Estimates, from a fitted model

Columns: ML-estimated Debye characteristic temperature [kelvin]; ML-estimated enthalpy of formation [eV/atom]; ML-estimated thermal conductivity κ [W/(m K)]
Ca4Rh3O10 (calcium rhodium oxide): 456 -2.09 3.45
C2.76Ge0.24Cr2Dy2: 406 -0.46 5.8
Al-Bi-Sr compound Al4Bi5Sr5 (#104): 185 -0.61 1.38
Yb-Ca-Pd-Al compound Yb0.69Ca0.31Pd2Al3: 343 -0.79 25.1
Co1.0625Ni0.1875Ge (cobalt nickel germanide): 422 -0.23 14.8
Li-Sn compound Li2Sn: 297 -0.39 17.9
Co-Y compound CoY: 292 -0.17 13.9
SrDy2As2: 248 -1.38 9.1